BaMnSbH (space group P4/nmm) by ML-PBEsol+U -> band center of the strongest IR absorption 673 1/cm
LiNiVO4 (space group Pnma) by ML-r²SCAN+U and HSE06 -> band center of the strongest IR absorption 781 1/cm
SrCeO3 (space group R3c) by ML-r2SCAN meta-GGA -> band center of the strongest IR absorption 284 1/cm
BaCaMnS3 (space group Cmcm, #63) by ML-r²SCAN+rVV10 and PBEsol+U -> band center of the strongest IR absorption 217 1/cm
Na5SbO5 (space group C2/m, #12) by ML-r2SCAN meta-GGA -> band center of the strongest IR absorption 418 1/cm
SrSc2ZrO6 (space group R3, #146) by ML-r2SCAN meta-GGA -> band center of the strongest IR absorption 342 1/cm
Mg2ZnS3 (space group Imm2, #44) by ML-r²SCAN+rVV10 and r²SCAN -> band center of the strongest IR absorption 337 1/cm
LuTl2InF8 (space group P1, #1) by ML-r2SCAN meta-GGA -> band center of the strongest IR absorption 355 1/cm
CdCa3Ge4O12 (space group Pm, #6) by ML-r2SCAN meta-GGA -> band center of the strongest IR absorption 297 1/cm
Mg2AlO2(BO3) (space group Pbam, #55) by ML-r²SCAN+U and HSE06 -> band center of the strongest IR absorption 1237 1/cm
BaZnAsF (space group P4/nmm) by ML-r2SCAN meta-GGA -> band center of the strongest IR absorption 182 1/cm
Li3Ac2Nb3Al10N18 (space group P-1, #2) by ML-r²SCAN and PBEsol+U -> band center of the strongest IR absorption 671 1/cm
SrLa2HfO6 (space group R3, #146) by ML-r2SCAN meta-GGA -> band center of the strongest IR absorption 285 1/cm
CsCa8V8FeO21 (space group Pca2_1, #29) by ML-r²SCAN+U and HSE06 -> band center of the strongest IR absorption 399 1/cm
AlGeO4 (space group P21/c) by ML-PBEsol+U -> band center of the strongest IR absorption 496 1/cm
Pb2HgO2Cl2 (space group C2/m, #12) by ML-r²SCAN+rVV10 and r²SCAN -> band center of the strongest IR absorption 322 1/cm
KCa6Zn2CuBiO9 (space group C2/c, #15) by ML-r2SCAN meta-GGA -> band center of the strongest IR absorption 332 1/cm
TlSr2V3O10 (space group P4/mmm) by ML-r2SCAN meta-GGA -> band center of the strongest IR absorption 727 1/cm
NaSbO3 (space group R-3) by ML-r2SCAN meta-GGA -> band center of the strongest IR absorption 500 1/cm
KGa(CO3)2 (space group C2/c, #15) by ML-r2SCAN meta-GGA -> band center of the strongest IR absorption 1425 1/cm
CaZnS2 (space group I-42d, #122) by ML-r2SCAN meta-GGA -> band center of the strongest IR absorption 255 1/cm
Sr4Ti3O10 (space group Pbca) by ML-r2SCAN meta-GGA -> band center of the strongest IR absorption 117 1/cm
SbSiSe3 (space group R-3, #148) by ML-r²SCAN+rVV10 and r²SCAN -> band center of the strongest IR absorption 326 1/cm
Li4Be3(NbO4)3I (space group P-43n, #218) by ML-r2SCAN meta-GGA -> band center of the strongest IR absorption 798 1/cm